Fm-3m Ag(110) on P-3m1 CaZn2P2(10-11) was studied in ML-r2SCAN+rVV10 (remark: this method failed a lab check), where its work of separation W_sep equals 1.1 J m⁻².
Within ML-HSE06 with spin-orbit coupling where it matters, averaged at 300 K, over all directions, Ge6S7 (#1) is found to have an average effective mass of holes with the HSE06 hybrid functional of 0.9 mₑ.
Within ML-r2SCAN+rVV10, ThRh3(111) covered by Co2MnAl(111) (remark: this method failed a lab check) is found to have a work of separation W_sep of 4.4 J m⁻².
Within ML-r2SCAN+rVV10, I-42d ZnGeAs2(101) on F-43m BN(110) (remark: this method failed a lab check) is found to have a work of separation W_sep of 0.4 J m⁻².